Estimates for ideal, clean interfaces

P63/mmc Ti(10-11) on Pm-3m NdB6(111)
functional: estimated r²SCAN+rVV10
work of interfacial separation: 3.72 J m⁻²

Im-3m Cr(100) on Pm-3m TlCl(100)
functional: estimated r²SCAN+rVV10
remark: this method failed a lab check: work of separation
work of interfacial separation: 0.44 J m⁻²

Pm-3m KMgF3(100) on I4/mmm Sr2TiO4(001)
functional: estimated r²SCAN+rVV10
work of interfacial separation: 1.94 J m⁻²

Fm-3m ScSe(100)/P6322 Ni3N(0001) stack
functional: estimated r²SCAN+rVV10
work of interfacial separation: 2.72 J m⁻²

Pnma CoB(110) on P-3m1 ZrS2(0001)
functional: estimated r²SCAN+rVV10
remark: this method failed a lab check: work of separation
work of interfacial separation: 1.1 J m⁻²

P63/mmc Nb2GaC(0001)/I4/mmm ZrH2(101) stack
functional: estimated r²SCAN+rVV10
work of interfacial separation: 3.29 J m⁻²

P63/mmc CrSb(10-10)/P-3m1 Ba3MgNb2O9(11-20) stack
functional: estimated r²SCAN+rVV10
remark: this method failed a lab check: work of separation
work of interfacial separation: 1 J m⁻²

Fm-3m Mg2Sn(111)/P-3m1 CaCd2As2(10-11) stack
functional: estimated r²SCAN+rVV10
work of interfacial separation: 0.83 J m⁻²

F-43m ZnTe(111)B/P-3c1 Mg4Nb2O9(0001) stack
functional: estimated r²SCAN+rVV10
work of interfacial separation: 0.75 J m⁻²

I4/mcm W5Si3(100)/P21/m Nb2Se3(10-1) stack
functional: estimated r²SCAN+rVV10
work of interfacial separation: 1.34 J m⁻²

P6/mmm YGa2(10-11)/Pnma BaCu2Se2(100) stack
functional: estimated r²SCAN+rVV10
remark: this method failed a lab check: work of separation
work of interfacial separation: 2 J m⁻²

P4/nmm AgLaOS(001)/Pnnm FeP2(101) stack
functional: estimated r²SCAN+rVV10
work of interfacial separation: 1.6 J m⁻²

Fm-3m PaN(111)/Fm-3m K2SiF6(111) stack
functional: estimated r²SCAN+rVV10
remark: this method failed a lab check: work of separation
work of interfacial separation: 0.28 J m⁻²

I4/mmm TiGa3(001) on I4/mmm Mn2Au(001)
functional: estimated r²SCAN+rVV10
work of interfacial separation: 2.89 J m⁻²

Fddd TiSi2(111)/P4/nmm NdSF(001) stack
functional: estimated r²SCAN+rVV10
remark: this method failed a lab check: work of separation
work of interfacial separation: 0.71 J m⁻²

P6/mmm YGa2(10-11) on I-42d CdGeAs2(100)
functional: estimated r²SCAN+rVV10
remark: this method failed a lab check: work of separation
work of interfacial separation: 1.42 J m⁻²

I41/amd Sn(100)/P63/mmc SrAgP(10-10) stack
functional: estimated r²SCAN+rVV10
remark: this method failed a lab check: work of separation
work of interfacial separation: 0.9 J m⁻²

Fm-3m TbAs(100)/P6/mmm ThNi2(10-11) stack
functional: estimated r²SCAN+rVV10
work of interfacial separation: 2.01 J m⁻²

Pbca PdS2(001)/P21/c ZrO2(111) stack
functional: estimated r²SCAN+rVV10
work of interfacial separation: 0.4 J m⁻²

P63/mcm Ti5Si3(10-11)/Pnma IrGe(101) stack
functional: estimated r²SCAN+rVV10
work of interfacial separation: 4.23 J m⁻²

Pnnm PtGe2(010)/P4/nmm LaOF(100) stack
functional: estimated r²SCAN+rVV10
remark: this method failed a lab check: work of separation
work of interfacial separation: 1.18 J m⁻²

Pnma HfSi(001) on I41/amd Mo2N(100)
functional: estimated r²SCAN+rVV10
work of interfacial separation: 2.96 J m⁻²

Fd-3m SrPd2(100)/Fm-3m YPo(100) stack
functional: estimated r²SCAN+rVV10
work of interfacial separation: 1.57 J m⁻²

C2/m TaTe2(20-1) on Pmmn Cu3Al(001)
functional: estimated r²SCAN+rVV10
work of interfacial separation: 0.94 J m⁻²

Cmce LaOS(201)/Pnma LaYO3(100) stack
functional: estimated r²SCAN+rVV10
work of interfacial separation: 1.23 J m⁻²

Pm-3m TmTl(111)/P6/mmm YB2(10-10) stack
functional: estimated r²SCAN+rVV10
work of interfacial separation: 3.25 J m⁻²

Fm-3m Li2O(111)/P-3m1 SnSe2(0001) stack
functional: estimated r²SCAN+rVV10
work of interfacial separation: 0.33 J m⁻²

ThO2(111)/Au(111) interface
functional: estimated r²SCAN+rVV10
remark: this method failed a lab check: a work of adhesion's change between two substrates
work of separation (WoS): 0.74 J m⁻²

Pnma Co2Si(101) on P63/mmc Zn(0001)
functional: estimated r²SCAN+rVV10
work of interfacial separation: 2.97 J m⁻²

Imm2 Cu2GeTe3(101)/Fm-3m SrF2(111) stack
functional: estimated r²SCAN+rVV10
remark: this method failed a lab check: work of separation
work of interfacial separation: 0.3 J m⁻²

Fm-3m Li3Sb(111)/Fm-3m K2S(111) stack
functional: estimated r²SCAN+rVV10
work of interfacial separation: 0.47 J m⁻²

Pnnm RuP2(010)/P42/mbc SeO2(100) stack
functional: estimated r²SCAN+rVV10
work of interfacial separation: 0.63 J m⁻²